# Machine-learning estimates for possibly hypothetical materials

CuMg$_{6}$MnO$_{8}$ (copper magnesium manganese oxide) (space group P4/mmm) by ML-r2SCAN+U => DOS at the Fermi level (SOC included) 0.084 per eV per atom
Zr$_{4}$V$_{2}$Ge$_{3}$C$_{3}$ (space group C2/c) by ML-r2SCAN => DOS at the Fermi level (SOC included) 0.468 per eV per atom